Learned estimates of DFT results for possibly hypothetical materials

We ran ML-r2SCAN+rVV10 with HSE06 band edges on a rhombohedral Ni3Se2(10-11) contact to orthorhombic YCuS2(100) (remark: this method failed a lab check) and found that its electron injection barrier is 1.20 eV.
We ran ML-r2SCAN+rVV10 with HSE06 band edges on a cubic ScPt3(100) contact to orthorhombic GeAsSe(001) (remark: this method failed a lab check) and found that its electron injection barrier is 1.17 eV.
When a MAX-phase Ti2AlN(0001) contact to monoclinic Zn2V2O7(111) is calculated with ML-r2SCAN+rVV10 with HSE06 band edges (remark: this method failed a lab check), the electron injection barrier is 0.28 eV.
When P6/mmm LaCu2(0001) on P-3m1 Ba3MgNb2O9(01-11) is calculated with ML-r2SCAN+rVV10 with HSE06 band edges (remark: this method failed a lab check), the electron injection barrier is 0.21 eV.
We ran ML-r2SCAN+rVV10 with HSE06 band edges on a tetragonal MoSi2(001) contact to pyrochlore La2Zr2O7(110) (remark: this method failed a lab check) and found that its electron injection barrier is 1.86 eV.
When Im-3m Mo(100) on R-3m RbErO2(10-14) is calculated with ML-r2SCAN+rVV10 with HSE06 band edges (remark: this method failed a lab check; 4f levels left out), the electron injection barrier is 0.97 eV.
We ran ML-r2SCAN+rVV10 with HSE06 band edges on a cubic TiN(100) contact to cubic InSb(110) (remark: this method failed a lab check) and found that its electron injection barrier is -0.06 eV.
When an orthorhombic NiSi(001) contact to tetragonal Cu2HgGeS4(001) is calculated with ML-r2SCAN+rVV10 with HSE06 band edges (remark: this method failed a lab check), the electron injection barrier is 0.11 eV.
We ran ML-r2SCAN+rVV10 with HSE06 band edges on a bcc Ra(111) contact to rhombohedral YOF(0001) (remark: this method failed a lab check) and found that its electron injection barrier is 0.79 eV.
When a fcc Al(110) contact to tetragonal BaCu2O2(001) is calculated with ML-r2SCAN+rVV10 with HSE06 band edges (remark: this method failed a lab check), the electron injection barrier is 0.54 eV.
We ran ML-r2SCAN+rVV10 with HSE06 band edges on a hexagonal C(0001) contact to rhombohedral ZnTiO3(10-14) (remark: this method failed a lab check) and found that its electron injection barrier is 1.08 eV.
When an orthorhombic ZrSi(001) contact to spinel MgSc2S4(110) is calculated with ML-r2SCAN+rVV10 with HSE06 band edges (remark: this method failed a lab check), the electron injection barrier is 0.24 eV.